Values estimated by a neural network (not first-principles results):

## Au(001) on Ni2B(112) (CuAl2 structure)
ML-r2SCAN+rVV10 results
remark: this method failed a lab check
interfacial cleavage energy: 2.99 J/m²

## Fe (110) on a layered boron nitride-type BN (0001) substrate
ML-r2SCAN+rVV10 results
remark: this method failed a lab check
interfacial cleavage energy: 0.57 J/m²

## Fe (110) on a SrHfO₃ (001) substrate
ML-r2SCAN+rVV10 results
remark: this method failed a lab check
interfacial cleavage energy: 1.78 J/m²

## Pt₃Sn (111) on a NbC (001) substrate
ML-r2SCAN+rVV10 results
remark: this method failed a lab check
interfacial cleavage energy: 2.41 J/m²

## Cr (110) on a WSi₂ (110) substrate
ML-r2SCAN+rVV10 results
remark: this method failed a lab check
interfacial cleavage energy: 4.52 J/m²

## K(110) on BaO(110) (rock salt structure)
ML-r2SCAN+rVV10 results
remark: this method failed a lab check
interfacial cleavage energy: 0.54 J/m²

## Cu₃Au (111) on a NbC (110) substrate
ML-r2SCAN+rVV10 results
remark: this method failed a lab check
interfacial cleavage energy: 3.21 J/m²

## TiAl (101) on a Ni₂B (101) substrate
ML-r2SCAN+rVV10 results
remark: this method failed a lab check
interfacial cleavage energy: 4.50 J/m²

## TiN (001) on a TiSi (001) substrate
ML-r2SCAN+rVV10 results
remark: this method failed a lab check
interfacial cleavage energy: 1.73 J/m²

## Mo (110) on a BiOCl (001) substrate
ML-r2SCAN+rVV10 results
remark: this method failed a lab check
interfacial cleavage energy: 0.78 J/m²

## Pd(111) on MgF2(101) (rutile structure)
ML-r2SCAN+rVV10 results
remark: this method failed a lab check
interfacial cleavage energy: 0.59 J/m²

## In (101) on a Ga-ended Ti₂GaC (0001) substrate
ML-r2SCAN+rVV10 results
remark: this method failed a lab check
interfacial cleavage energy: 1.55 J/m²

## Cd(0001) on Si2N2O(110) (sinoite structure)
ML-r2SCAN+rVV10 results
remark: this method failed a lab check
interfacial cleavage energy: 1.01 J/m²

## Cu (001) on a Ta₂C (011̄1) substrate
ML-r2SCAN+rVV10 results
remark: this method failed a lab check
interfacial cleavage energy: 3.48 J/m²

## RuAl (110) on an AlN (101̄0) substrate
ML-r2SCAN+rVV10 results
remark: this method failed a lab check
interfacial cleavage energy: 2.61 J/m²

## K (110) on an Al-ended AlB₂ (101̄4) substrate
ML-r2SCAN+rVV10 results
remark: this method failed a lab check
interfacial cleavage energy: 1.04 J/m²

## Ba(110) on O-ended PtCoO2(0001) (delafossite structure)
ML-r2SCAN+rVV10 results
remark: this method failed a lab check
interfacial cleavage energy: 3.51 J/m²

## CoAl(110) on LaAlO3(10−10) (rhombohedral perovskite structure)
ML-r2SCAN+rVV10 results
remark: this method failed a lab check
interfacial cleavage energy: 1.07 J/m²

## Na (110) on a PdCoO₂ (011̄2) substrate
ML-r2SCAN+rVV10 results
remark: this method failed a lab check
interfacial cleavage energy: 1.77 J/m²

## Fe(110) on Pd2Si(11−21) (Fe2P structure)
ML-r2SCAN+rVV10 results
remark: this method failed a lab check
interfacial cleavage energy: 3.80 J/m²

## Ir (111) on a B-ended HfB₂ (0001) substrate
ML-r2SCAN+rVV10 results
remark: this method failed a lab check
interfacial cleavage energy: 4.85 J/m²

## RuAl(110) on Ta-ended Ta2B(001) (CuAl2 structure)
ML-r2SCAN+rVV10 results
remark: this method failed a lab check
interfacial cleavage energy: 5.12 J/m²

## Ni (111) on a SnO₂ (100) substrate
ML-r2SCAN+rVV10 results
remark: this method failed a lab check
interfacial cleavage energy: 1.83 J/m²

## Pt (001) on a VB (111) substrate
ML-r2SCAN+rVV10 results
remark: this method failed a lab check
interfacial cleavage energy: 5.03 J/m²